A fitted model's guesses (not simulated directly)

ML-hybrid DFT (HSE06) run on Ba₃MgSb₂O₉(0001) slab (P-3m1), from the bulk band edges finished: ionisation energy = 4.86 eV
ML-hybrid DFT (HSE06) run on NaScSi₂O₆(1 0 -1) slab (C2/c), from the bulk band edges finished: ionisation energy = 8.72 eV
ML-hybrid DFT (HSE06) run on K₄U₂AsPb₂O₁₄(1 0 0) slab (Ccc2), from the bulk band edges finished: ionisation energy = 5.15 eV
ML-r2SCAN+U run on Mn₅H₂F₈(1 -2 0) slab (P1), from the bulk band edges finished: ionisation energy = 5.50 eV
ML-DFT (r2SCAN) run on Ga₆Ag₄Se₅S₃F₂(0 1 1) slab (P2₁/c), from the bulk band edges finished: ionisation energy = 5.69 eV
ML-DFT (r2SCAN) run on SrSn2S4 (Pnma), (001) surface, from the bulk band edges finished: ionisation energy = 5.64 eV
ML-hybrid DFT (HSE06) run on CuGaTe₂(0 1 0) slab (Pna2₁), from the bulk band edges finished: ionisation energy = 5.06 eV
ML-DFT (r2SCAN) run on LaBiO₄(1 1 -1) slab (C2/c), from the bulk band edges finished: ionisation energy = 6.39 eV
ML-hybrid DFT (HSE06) run on BiGaS₃(2 1 0) slab (P4/mbm), from the bulk band edges finished: ionisation energy = 6.40 eV
ML-DFT (r2SCAN) run on AgAl₃O₅(0 1 0) slab (Pna2₁), from the bulk band edges finished: ionisation energy = 6.83 eV
ML-hybrid DFT (HSE06) run on K3Li2LuV2O10 (P21/m), (001) surface, from the bulk band edges finished: ionisation energy = 6.18 eV
ML-hybrid DFT (HSE06) run on Ge4SeO3 (P-1), (1-12) surface, from the bulk band edges finished: ionisation energy = 5.29 eV
ML-DFT (r2SCAN) run on rock-salt AlN(2 1 0) slab, from the bulk band edges finished: ionisation energy = 5.20 eV
ML-r2SCAN+U run on YGaS₃(0 0 1) slab (Pnma), from the bulk band edges finished: ionisation energy = 6.63 eV
ML-r2SCAN+rVV10 run on RuSiO₆(0001) slab (R3m), from the bulk band edges finished: ionisation energy = 8.47 eV
ML-DFT (r2SCAN) run on Zn₃InAlO₆(11-20) slab (R3m), from the bulk band edges finished: ionisation energy = 6.00 eV